# ML estimates for real and hypothetical materials

When Lu3Ni on amorphous HfSiO4 is calculated with ML-r2SCAN (remark: a learned potential made the glass), the unrelaxed work of adhesion is 3.13 J/m2.
When Sc6AgAu5 intermetallic [Cmmm] is calculated with ML-r2SCAN, the Drude plasma energy ħΩ_p is 4.75 eV.
We ran ML-RPBE on the (411) surface of LaCu2Ge2 [I4/mmm] and found that its DFT-RPBE CO adsorption energy is -0.59 eV.
When manganese cobalt antimonide (Mn4CoSb4) [Cm] is calculated with ML-r2SCAN, the bulk modulus is 58 GPa.